Rough figures, taken from calculations and perturbed at random

| Formula | Symmetry | Case | Method | Remark | Result |
|---|---|---|---|---|---|
| alpha-quartz germanium dioxide | #152 | vacancy–vacancy complex (V_O–V_O) | approximate HSE06 | v_O–v_O(+2) may not be converged | binding energy of the complex for V_O^0 + V_O^2+ → (V_O–V_O)^2+ (positive = bound) -0.08 eV |
| zinc-blende SiGe | F-43m | B on Si's site next to a vacancy of Ge, an ordered alloy | approximate HSE06 | B_Si–v_Ge(-1) can rearrange into a lower defect; B_Si(-1) can rearrange into a lower defect; v_Ge(0) can rearrange into a lower defect | binding energy of the complex for B_Si^- + V_Ge^0 → (B_Si–V_Ge)^- (positive = bound) 0.34 eV |
| beta-silicon nitride | - | O–Al complex (O_i–Al_Si) | approximate HSE06 | - | binding energy of the complex for neutral pair from neutral constituents (positive = bound) 0.28 eV |
| alpha-quartz silica | - | S–F complex (S_O–F_O) | approximate HSE06 | the host may rearrange around F_O(0) | binding energy of the complex for neutral pair from neutral constituents (positive = bound) -0.05 eV |
| IGZO | #10 | vacancy–vacancy complex (V_O–V_Ga), ordered alloy structure | approximate HSE06 | v_Ga(-2) can rearrange into a lower defect; v_Ga can rearrange into a lower defect | binding energy of the complex for V_Ga^2- + V_O^2+ → (V_Ga–V_O)^0 (positive = bound) 2.45 eV |
| 4H-silicon carbide | #186 | P–F complex (P_Si–F_C) | approximate HSE06 | - | binding energy of the complex for neutral pair from neutral constituents (positive = bound) 2.19 eV |
| cassiterite (tin dioxide) | - | Nb–In complex (Nb_Sn–In_Sn) | approximate HSE06 | - | binding energy of the complex for In_Sn^0 + Nb_Sn^+ → (In_Sn–Nb_Sn)^+ (positive = bound) 0.02 eV |
| corundum (alumina) | - | Ti–La complex (Ti_Al–La_Al) | approximate HSE06 | - | binding energy of the complex for La_Al^0 + Ti_Al^- → (La_Al–Ti_Al)^- (positive = bound) 0.01 eV |
| tetragonal strontium titanate | #140 | H–vacancy complex (H_i–V_Sr) | approximate HSE06 | sensitive to the host's soft mode; the perfect host can distort, which the reference lacks; the host may rearrange around v_Sr–H_i(+1); the host may rearrange around v_Sr(0) | binding energy of the complex for V_Sr^0 + H_i^+ → (V_Sr–H_i)^+ (positive = bound) 0.97 eV |
| diamond (carbon) | - | O–Be complex (O_C–Be_C) | approximate HSE06 | - | binding energy of the complex for Be_C^- + O_C^0 → (Be_C–O_C)^- (positive = bound) 5.38 eV |
| bixbyite indium oxide | - | F–N complex (F_i–N_O) | approximate HSE06 | N_O–F_i(+4) can rearrange into a lower defect; N_O–F_i(+4) may not be converged; N_O–F_i can rearrange into a lower defect; F_i can rearrange into a lower defect | binding energy of the complex for N_O^4+ + F_i^0 → (N_O–F_i)^4+ (positive = bound) 0.93 eV |
| silicon | - | N–Sn complex (N_i–Sn_Si) | approximate HSE06 | - | binding energy of the complex for Sn_Si^0 + N_i^+ → (Sn_Si–N_i)^+ (positive = bound) 1.22 eV |
| beta-Ga2O3 | C2/m | S on O's site next to S on O's site | approximate HSE06 | - | binding energy of the complex for S_O^0 + S_O^0 → (S_O–S_O)^0 (positive = bound) 0.18 eV |
| hafnium silicate | #141 | H–La complex (H_i–La_Hf) | approximate HSE06 | - | binding energy of the complex for La_Hf^- + H_i^- → (La_Hf–H_i)^2- (positive = bound) -0.11 eV |
| indium phosphide | - | P–P complex (P_In–P_In) | approximate HSE06 | - | binding energy of the complex for P_In^+ + P_In^+ → (P_In–P_In)^2+ (positive = bound) 0.99 eV |
| gallium nitride | - | Li–Sc complex (Li_i–Sc_Ga) | approximate HSE06 | - | binding energy of the complex for EF at the CBM (positive = bound) 0.16 eV |